compound & space group & system & theory & remark & result \\
\hline
RbK2Cu3As2 & R-3m & La(Rb) center & ML-r2SCAN with HSE06 band edges & further charges may be stable & (0/+) thermodynamic transition level above the valence band edge 1.5 eV \\
MgNi$_3$O$_6$ & Cmmm & - & ML-r²SCAN & - & hole eff. mass 1.9 m0 \\
Sr$_3$In$_2$O$_7$ & I4/mmm & - & ML-r2SCAN+U & - & B$_0$ 112 GPa \\
K$_2$FeSb$_4$NO$_8$ & Pmm2 & at T = 300 K & ML-r²SCAN & - & isotopically pure lattice thermal conductivity 1.7 W m-1 K-1 \\
Ca$_2$AsTe$_2$ & C2/m & - & ML-r²SCAN & - & E$_f$ -1.4 eV atom⁻¹ \\
Tm2O2(SO4) & C2/c & - & ML-r²SCAN & - & static dielectric constant κ 13 \\
Rb$_2$MnSe$_2$ & Ibam & - & ML-r2SCAN+rVV10 & - & electron effective mass m* 0.3 m0 \\
β-AlIn$_{0.25}$Ga$_{0.75}$O$_3$/β-In$_{0.25}$Ga$_{1.75}$O$_3$, strained to β-AlIn$_{0.25}$Ga$_{0.75}$O$_3$ (001) & - & - & an ML model of a dielectric-dependent hybrid + SOC & this method failed a lab check & ΔE$_c$ (β-In$_{0.25}$Ga$_{1.75}$O$_3$ relative to β-AlIn$_{0.25}$Ga$_{0.75}$O$_3$) -0.7 eV \\
InP/Al$_{0.6875}$Ga$_{0.3125}$Sb, strained to ZnTe (001) & - & - & ML-HSE06 + SOC & this method failed a lab check & ΔE$_c$ (Al$_{0.6875}$Ga$_{0.3125}$Sb relative to InP) 0.9 eV \\
La$_2$SiZnO$_6$(10$\bar{1}$4) surface & R$\bar{3}$ & from the bulk band edges & ML-r2SCAN+U & - & valence band maximum below the vacuum level 6.4 eV \\
Sr10In4GaSn3Pd2 & Imm2 & - & ML-r²SCAN & - & ħω_p 1.9 eV \\
HoThCo$_4$ & F$\bar{4}$3m & neutral Th vacancy defect (VTh), μ_Th at the Th-rich limit & ML-r²SCAN & - & formation enthalpy 1.6 eV \\
Cs$_3$FeTe$_3$(11$\bar{1}$) surface & C2/c & - & ML-r²SCAN & - & valence band maximum below the vacuum level 3.4 eV \\
Ba3In2P4 & Pnnm & at 300 K & ML-r²SCAN & - & isotopically pure lattice thermal conductivity 2.1 W m-1 K-1 \\
Na$_3$SiS$_3$(001) surface & P2$_1$/c & - & ML-r2SCAN+rVV10 & - & valence band maximum below the vacuum level 4.4 eV \\
TiNb2B2 & P4/mbm & (110) surface & ML-GGA-PBEsol & - & work function Φ 3.7 eV \\